Estimated by a model fitted to DFT

Compound	Method	Remark	Work of interfacial separation [J m-2]
LiO(0001) covered by Ta2C(01-11)	ML-r2SCAN+rVV10	this method failed a lab check: work of separation	6.23